Estimated by a model fitted to DFT

Compound & Symmetry & Case & Method & Remark & Result \\
\hline
diamond cubic Si & Fd-3m & Te on Si's site next to interstitial Mn & estimated HSE06 hybrid DFT & - & pair binding energy for Fermi energy at mid-gap (positive means attraction) 0.36 eV \\
C & Fd-3m & Ag on C's site next to N on C's site & ML-estimated HSE06 hybrid DFT & - & pair binding energy for Fermi energy at the conduction band edge (positive means attraction) 3.02 eV \\
alpha-Al$_{2}$O$_{3}$ & R-3c, rhombohedral & Sn$_{Al}$-Zn$_{Al}$ associate & ML-estimated HSE06 hybrid DFT & shallow levels aren't counted & ε(+/0) − E$_{v}$ 0.5 eV \\
tetragonal O$_{2}$Zr & P4$_{2}$/nmc, tetragonal & interstitial Cr (Cr$_{i}$) diffusion, tetragonal, q = +1 & ML-r2SCAN meta-GGA & - & migration barrier 2.12 eV \\
orthorhombic HfO$_{2}$ & Pca2$_{1}$, orthorhombic & Lu$_{Hf}$-K$_{i}$ associate & ML-estimated HSE06 hybrid DFT & - & pair binding energy for neutral pair from neutral constituents (positive means attraction) 5.49 eV \\
4H-CSi & P6$_{3}$mc, hexagonal & Sc$_{C}$-Te$_{Si}$ associate & ML-predicted HSE06 hybrid DFT & - & pair binding energy for (Sc$_{C}$–Te$_{Si}$)$^{3+}$ formed from Sc$_{C}^{+}$ + Te$_{Si}^{2+}$ (positive means attraction) 0.3 eV \\
wurtzite AlN & P6$_{3}$mc, hexagonal & Cl$_{N}$-Co$_{i}$ associate & surrogate HSE06 hybrid DFT & shallow levels aren't counted & ε(0/−) − E$_{v}$ 5.32 eV \\
wurtzite ZnO & P63mc & Ga on Zn's site next to interstitial Cr & ML-predicted HSE06 hybrid DFT & shallow levels aren't counted & ε(2+/+) − E$_{v}$ 1.77 eV \\
α-OSn & P4/nmm, tetragonal & Si$_{Sn}$-Vac$_{Sn}$ associate & ML-predicted HSE06 hybrid DFT & shallow levels aren't counted & ε(0/−) − E$_{v}$ 0.1 eV \\
alpha-quartz O$_{2}$Si & - & As$_{Si}$-Ba$_{Si}$ associate & ML-predicted HSE06 hybrid DFT & shallow levels aren't counted & ε(0/−) − E$_{v}$ 2.47 eV \\
bixbyite In2O3 & Ia-3 & interstitial Cu next to interstitial H & surrogate HSE06 hybrid DFT & shallow levels aren't counted & ε(3+/2+) − E$_{v}$ 1.03 eV \\
beta-Si3N4 & P63/m & Nb on Si's site next to interstitial H & surrogate HSE06 hybrid DFT & shallow levels aren't counted & ε(−/2−) − E$_{v}$ 4.86 eV \\
hexagonal La$_{2}$O$_{3}$ & P-3m1, trigonal & F$_{O}$-Cu$_{i}$ associate & surrogate HSE06 hybrid DFT & - & pair binding energy for (F$_{O}$–Cu$_{i}$)$^{2+}$ formed from F$_{O}^{+}$ + Cu$_{i}^{+}$ (positive means attraction) -0.03 eV \\
wurtzite GaN & P6$_{3}$mc, hexagonal & La$_{Ga}$-Zn$_{Ga}$ associate & ML-predicted HSE06 hybrid DFT & - & pair binding energy for Fermi energy at the valence band edge (positive means attraction) 0.49 eV \\
beta-Ga$_{2}$O$_{3}$ & C2/m, monoclinic & S$_{O}$-F$_{i}$ associate & ML-HSE06 hybrid DFT & shallow levels aren't counted & ε(+/−) − E$_{v}$ 2.38 eV \\
bixbyite O$_{3}$Y$_{2}$ & - & In$_{Y}$-C$_{i}$ associate & ML-predicted HSE06 hybrid DFT & - & pair binding energy for (In$_{Y}$–C$_{i}$)$^{2+}$ formed from In$_{Y}^{0}$ + C$_{i}^{2+}$ (positive means attraction) 0.77 eV \\
h-boron nitride & - & B-site vacancy neighboring B-site Zn & ML-HSE06 hybrid DFT & shallow levels aren't counted & ε(3−/4−) − E$_{v}$ 5.5 eV \\
Si2N2O & Cmc21 & As on Si's site next to a vacancy of O & estimated HSE06 hybrid DFT & - & pair binding energy for (As$_{Si}$–Vac$_{O}$)$^{2-}$ formed from As$_{Si}^{-}$ + Vac$_{O}^{-}$ (positive means attraction) 1.85 eV \\
cubic CaF$_{2}$ & Fm-3m, cubic & Se$_{F}$-Vac$_{F}$ associate & ML-predicted HSE06 hybrid DFT & - & pair binding energy for neutral pair from neutral constituents (positive means attraction) 5.02 eV \\
zinc-blende SZn & - & O$_{S}$-Mn$_{i}$ associate & ML-predicted HSE06 hybrid DFT & - & pair binding energy for neutral pair from neutral constituents (positive means attraction) 0.47 eV \\
hafnon (HfO$_{4}$Si) & - & Si$_{Hf}$-Mn$_{i}$ associate & ML-HSE06 hybrid DFT & - & pair binding energy for Fermi energy at the conduction band edge (positive means attraction) 0.93 eV \\
tetragonal O$_{2}$Sn & P4$_{2}$/mnm, tetragonal & vacancy-mediated S diffusion on the O sublattice, rutile, q = 0 & surrogate r2SCAN meta-GGA & - & migration barrier 2.97 eV \\
sphalerite-type CdTe & - & Li$_{Cd}$-Vac$_{Te}$ associate & surrogate HSE06 hybrid DFT & shallow levels aren't counted & ε(+/−) − E$_{v}$ 1.37 eV \\
cubic AlAs & F-43m, cubic & interstitial Zn (Zn$_{i}$) diffusion, zinc-blende, q = 0 & ML-estimated r2SCAN meta-GGA & - & migration barrier 0.87 eV \\